| compound | method | remark | predicted Tauc band gap [eV] |
|---|---|---|---|
| amorphous Si77Zn10Nb7Ga6 oxide | ML-r²SCAN with HSE06's shift | a learned potential made the glass; this method failed a lab check | 4.98 |
| Zr0.55Mg0.29La0.16O1.63 glass | ML-r²SCAN with HSE06's shift | a learned potential made the glass; this method failed a lab check | 5.30 |
| amorphous Al47Ca29W24 oxide | ML-r²SCAN with HSE06's shift | a learned potential made the glass; this method failed a lab check | 4.62 |
| silicon zirconium titanium oxynitride glass (Si0.56Zr0.26Ti0.18O0.8N0.8) | ML-r²SCAN with HSE06's shift | a learned potential made the glass; this method failed a lab check | 3.32 |
| glassy Ga0.48Ag0.29Sb0.23 | ML-r²SCAN with HSE06's shift | a learned potential made the glass; this method failed a lab check | 0.76 |
| Si0.53Se0.25Ge0.22 glass | ML-r²SCAN with HSE06's shift | a learned potential made the glass; this method failed a lab check | 1.15 |
| silicon boron aluminum oxynitride glass (Si0.55B0.38Al0.07O1.62N0.103) | ML-r²SCAN with HSE06's shift | a learned potential made the glass; this method failed a lab check | 6.80 |
| amorphous Hf50La23Nb14Sc13 oxide | ML-r²SCAN with HSE06's shift | a learned potential made the glass; this method failed a lab check | 4.65 |